Surrogate-model predictions

Calculations on the +1 state of vacancy-mediated P_O (V_O partner) in rock-salt MgO with ML-estimated r2SCAN yield a rate-limiting migration barrier of 3.07 eV.
With estimated r2SCAN, we obtain for substitutional Sn on the C sublattice diffusing with a C vacancy in charge state +1 in SiC (4H) an energy barrier for diffusion (excluding formation) of 5.8 eV.
Calculations on C migration by the vacancy mechanism in HfSiO4 in I41/amd (zircon-type, on O's site, paired with a vacancy of O, charge +2) with ML-r2SCAN yield an activation energy for migration of 2.1 eV.
With ML-estimated HSE06, we obtain for the +1 state of interstitially diffusing W in InP in F-43m (zinc-blende) a migration barrier of 1.16 eV.
Calculations on S_As with a neighbouring V_As [-1] in GaAs in F-43m (zinc-blende) with ML-r2SCAN yield an energy barrier for diffusion (excluding formation) of 2.63 eV.
With ML-r2SCAN, we obtain for As_int in charge state 0 in Al2O3 in C2/m (θ-phase) a diffusion barrier of 0.17 eV.
With surrogate r2SCAN, we obtain for S in interstitial configuration, q = 0 in monoclinic ZrO2 a migration barrier of 1.75 eV.
Calculations on the +3 state of W atom at an interstitial site in Si2N2O (orthorhombic) with ML-r2SCAN yield a kinetic barrier to long-range diffusion of 1.12 eV.
Calculations on N atom at an interstitial site, q = -1 in SnO2 (rutile) with surrogate r2SCAN yield an activation energy for migration of 1.5 eV.
Calculations on F_int in TiSi2 (C54) with surrogate r2SCAN yield a migration barrier of 0.83 eV.
With surrogate r2SCAN, we obtain for Br(O) diffusing via V(O) in charge state +3 in bixbyite Sc2O3 an energy barrier for diffusion (excluding formation) of 2.07 eV.
Calculations on Hf(i)(0) in zinc-blende BAs with estimated HSE06 yield a rate-limiting migration barrier of 2.61 eV.